Surrogate-model predictions

Task: estimate the ML-predicted r²SCAN+rVV10 result for cubic Tl2PtCl6(111) on top of trigonal ZrSe2(0001).
Answer: work of separation 0.27 J/m²